compound & space group & case & theory & remark & result \\
\hline
La3Ni2Zn2N3 & I4/mmm & - & ML-DFT-r2SCAN & - & imaginary part of the interband dielectric function at 0.75 eV 11.3 \\
YLa$_{2}$CaS$_{4}$O$_{2}$ & C2/m & - & ML-DFT-HSE06 & - & electronic polarisability 31.4 Å³ per formula unit \\
BiGa$_{2}$InNb$_{4}$ & P$\bar{6}$m2 & - & ML-DFT-r2SCAN & - & 12 component of the elastic stiffness tensor in Voigt notation 105 GPa \\
ZrHfSi & P$\bar{6}$2m & - & ML-DFT-r2SCAN & - & binding energy per atom relative to free atoms (SOC included) 6.22 eV atom⁻¹ \\
Cr$_{2}$Fe$_{2}$PPbO$_{12}$ & Imm2 & - & ML-r2SCAN+U and HSE06 & - & strongest infrared line wavenumber 701 cm-1 \\
VLaNS$_{2}$ & C2/m & - & ML-DFT-r2SCAN & - & magnetic ordering temperature in the mean-field approximation 352 K \\
La$_{4}$HgAs$_{4}$Se & R3m & antisite Hg on the La sublattice ($\mathrm{Hg_{La}}$), under the most favorable growth conditions for the defect & ML-r2SCAN+rVV10 with HSE06 band edges & further charges may be stable & defect formation energy ΔH$_{D}$,q (q = -1, E$_{F}$ = E$_{V}$) 1.95 eV \\
AlInCu$_{2}$SeTe$_{3}$ & P1 & - & ML-DFT-r2SCAN & - & effective mass of the hole polaron 0.369 m0 \\
Sc$_{2}$Sr & P$\bar{3}$m1 & - & ML-DFT-r2SCAN & - & imaginary part of the interband dielectric function at 0.5 eV 48 \\
Mg$_{8}$Ge & I4/mmm & - & ML-DFT-r2SCAN & - & imaginary part of the interband dielectric function at 5 eV 0.96 \\
AgAlAs4Se8 & F-43m & - & ML-DFT-r2SCAN & - & Debye temperature Θ$_{D}$ based on the mean phonon frequency ⟨ω⟩ 263 K \\
Pt$_{2}$Ag$_{2}$CuIn$_{13}$Sr$_{5}$ & P$\bar{3}$m1 & - & ML-DFT-r2SCAN & - & volume-specific absorption cross-section σ$_{abs}$/V of a small sphere in H₂O (700–1350 nm) 4.28 μm²/μm³ \\